Estimates, from a fitted model

For each compound: ML-estimated electron affinity χ [eV]; ML-estimated Debye temperature [K]; ML-estimated thermal conductivity κ [W/(m K)]; ML-estimated melting point [kelvins]; ML-estimated formation enthalpy [eV/atom]
CaCS₃: 2.62 304 1.62 940 -0.98
Ge₂₂H₁₂S₂: 3.90 237 2.91 570 0.06
Zn₁.₄Sn₀.₆N₂: 4.31 464 23.1 1600 -0.13
InH₅CBr₃N₂: 3.47 167 1.02 500 -0.49
In₀.₈₂₈Ga₀.₀₉₂S: 4.52 219 1.55 1100 -0.69
Sn0.8Ge0.2S: 3.77 223 0.88 950 -0.49
Rb₀.₈Cs₀.₂Cl: 0.21 163 1.19 930 -2.25
strontium arsenide (Ia-3): 2.04 224 1.72 1800 -1.23